{"formula": "monolayer SnS2 on Sn(100)", "xc": "ML-r2SCAN+rVV10 with HSE06 band edges", "remark": "this method failed a lab check", "electron Schottky barrier [eV]": 0.20}
{"formula": "SrFe2OS2", "sg": "Pmmn", "xc": "ML-HSE06", "ε∞": 6.01}
{"formula": "non-crystalline 52.3Ta2O5–27.9Nb2O5–19.8GeO2 (mol%)", "xc": "ML-r2SCAN with HSE06's shift", "remark": "a learned potential made the glass; this method failed a lab check", "predicted Tauc gap [eV]": 4.41}
{"formula": "zinc-blende BN(110) on a tetragonal BaWO4(112) substrate", "xc": "ML-r2SCAN+rVV10 with HSE06 band edges", "ΔEv (BN relative to BaWO4) [eV]": 1.59}
{"formula": "non-crystalline Ge45Sb24Se20La11", "xc": "ML-r2SCAN", "remark": "a learned potential made the glass", "total dielectric constant (electronic + ionic)": 29.1}
{"formula": "non-crystalline Si0.84Al0.16O0.94N0.653", "xc": "ML-r2SCAN+rVV10", "remark": "a learned potential made the glass", "ΔEf [eV/atom]": -2.12}
{"formula": "SbZr in contact with Al2O3", "xc": "ML-r2SCAN", "remark": "a learned potential made the glass; this method failed a lab check", "gate electrode EWF [eV]": 4.02}
{"formula": "TaFe2Te2", "sg": "Pnma", "case": "V_Te^× center, Te-rich conditions", "xc": "ML-r2SCAN+rVV10", "ΔEf [eV]": 2.30}
{"formula": "Ba2Bi2O5", "sg": "P21/c", "case": "temperature: 300", "xc": "ML-r2SCAN", "average LTC at 300 K excluding isotope scattering, from r2SCAN Boltzmann transport calculations [W/m·K]": 1.11}
{"formula": "SrMnGe2S6", "sg": "C2/c", "xc": "ML-HSE06", "predicted electronic band gap [eV]": 2.47}
{"formula": "non-crystalline Si52Se48", "xc": "ML-r2SCAN", "remark": "a learned potential made the glass", "total dielectric constant (electronic + ionic)": 8.1}
{"formula": "CoAl(110)–ZnAl2O4(001) interface", "xc": "ML-r2SCAN+rVV10 with HSE06 band edges", "electron Schottky barrier [eV]": 2.46}